Machine-learning estimates, not calculations

estimated HSE06 predicts that P on Hf's site next to Sr on Hf's site in monoclinic HfO2 (remark: shallow levels aren't counted) has a transition level above valence band (+1/-1) of 1.26 eV.
ML-estimated HSE06 predicts that interstitial nitrogen beside a Sc_C substitution in 4H-SiC (remark: shallow levels aren't counted) has a transition level above valence band (-1/-2) of 2.71 eV.
ML-HSE06 gives the nearest-neighbour pair of Sb at a site normally held by Hf and the Sb-on-Hf substitution in Hf0.5Zr0.5O2 in hafnia's polar orthorhombic form, with Hf and Zr in alternate (001) planes (remark: shallow levels aren't counted) an energy of the 0/-2 transition above the valence band top of 4.04 eV.
surrogate HSE06 gives Ag on Si's site next to F on O's site in α-quartz SiO2 (remark: shallow levels aren't counted) a +1/0 ionization level above the VBM of 0.76 eV.